Estimates for ideal, clean interfaces

Sc(0001) on LiAlO2(100) (γ-LiAlO2 structure) by ML-predicted r²SCAN+rVV10 (remark: this method failed a lab check: a work of adhesion's change between two substrates) => ideal work of separation (W_sep) 1 J/m²
orthorhombic LiC(101) on a tetragonal SnO2(100) substrate by ML-predicted r²SCAN+rVV10 => separation work 0.9 J/m²
interface between Co(0001) and TiO2(001) (brookite type) by ML-predicted r²SCAN+rVV10 (remark: this method failed a lab check: a work of adhesion's change between two substrates) => ideal work of separation (W_sep) 1.6 J/m²
trigonal SrMg2N2(0001) on an orthorhombic KO(111) substrate by ML-predicted r²SCAN+rVV10 => separation work 0.3 J/m²
hexagonal WC(11-20) on a cubic YMg(100) substrate by ML-predicted r²SCAN+rVV10 => separation work 3.4 J/m²
hcp Lu(10-10) on a tetragonal Sr2TiO4(001) substrate by ML-predicted r²SCAN+rVV10 (remark: this method failed a lab check: work of separation) => separation work 1.6 J/m²
cubic HoTe(100) on an orthorhombic Cu3Sn(021) substrate by ML-predicted r²SCAN+rVV10 => separation work 1.4 J/m²
R-3m SrCN2(01-12) on C2/c Ba2ZnO3(001) by ML-predicted r²SCAN+rVV10 => separation work 0.9 J/m²
P-6m2 MoC(10-11) on Cmcm YGe(010) by ML-predicted r²SCAN+rVV10 => separation work 3.3 J/m²
cubic Mo3Si(111) on a 1T-PtTe2(0001) substrate by ML-predicted r²SCAN+rVV10 => separation work 2.4 J/m²
cubic Laves phase HfMo2(110) on a trigonal Ti2O(01-11) substrate by ML-predicted r²SCAN+rVV10 => separation work 3.5 J/m²
cubic ZnS(110) on an orthorhombic Sn2S3(101) substrate by ML-predicted r²SCAN+rVV10 => separation work 0.3 J/m²
α-W(110) on a cubic NiAl(110) substrate by ML-predicted r²SCAN+rVV10 => separation work 4.6 J/m²
fcc Pt(111) on a cubic Mo3Ge(110) substrate by ML-predicted r²SCAN+rVV10 => separation work 5.5 J/m²
tetragonal Nb4O5(100) on an orthorhombic CaSO4(010) substrate by ML-predicted r²SCAN+rVV10 (remark: this method failed a lab check: work of separation) => separation work 1 J/m²
monoclinic Ta2Se3(10-1) on a cubic ZrC(100) substrate by ML-predicted r²SCAN+rVV10 => separation work 1 J/m²
R-3 CaPtF6(01-12) on R-3m LiCoO2(0001) by ML-predicted r²SCAN+rVV10 => separation work 1.2 J/m²
rutile RuO2(100) on a tetragonal Ta2Ni(110) substrate by ML-predicted r²SCAN+rVV10 => separation work 5.5 J/m²
Pnnm CuSe2(010) on Fm-3m NbN(100) by ML-predicted r²SCAN+rVV10 => separation work 1.4 J/m²
cubic HfRu(111) on a fcc Pt(111) substrate by ML-predicted r²SCAN+rVV10 => separation work 4.6 J/m²
β-FeSi2(010) on a λ-NdBO3(101) substrate by ML-predicted r²SCAN+rVV10 => separation work 0.9 J/m²
α-W(100) on a cubic ZrO2(111) substrate by ML-predicted r²SCAN+rVV10 (remark: this method failed a lab check: work of separation) => separation work 2.7 J/m²
interface between Cd(0001) and rock salt-structured LiCl(110) by ML-predicted r²SCAN+rVV10 (remark: this method failed a lab check: a work of adhesion's change between two substrates) => ideal work of separation (W_sep) 0.3 J/m²
orthorhombic Cu3Sn(100) on an orthorhombic NbB(111) substrate by ML-predicted r²SCAN+rVV10 => separation work 3.2 J/m²
P-62m CaAgAs(10-10) on R-3m BaSiF6(11-20) by ML-predicted r²SCAN+rVV10 => separation work 0.6 J/m²
Pm-3m PaIr3(100) on P212121 GeF2(011) by ML-predicted r²SCAN+rVV10 (remark: this method failed a lab check: work of separation) => separation work 2.2 J/m²
tetragonal Nb5Ge3(110) on a 4H-CdBr2(0001) substrate by ML-predicted r²SCAN+rVV10 (remark: this method failed a lab check: work of separation) => separation work 0.7 J/m²
cubic Ca(100) on a rutile IrO2(101) substrate by ML-predicted r²SCAN+rVV10 => separation work 3.8 J/m²
4H SiC(11-20) on a monoclinic YTaO4(001) substrate by ML-predicted r²SCAN+rVV10 => separation work 2.9 J/m²
fcc Pt(111) on a hexagonal K3Sb(0001) substrate by ML-predicted r²SCAN+rVV10 (remark: this method failed a lab check: work of separation) => separation work 1.3 J/m²
α-Al(111) on a chalcopyrite AgAlTe2(101) substrate by ML-predicted r²SCAN+rVV10 (remark: this method failed a lab check: work of separation) => separation work 0.8 J/m²
hexagonal La(0001) on a cubic FeNi3(111) substrate by ML-predicted r²SCAN+rVV10 => separation work 3.4 J/m²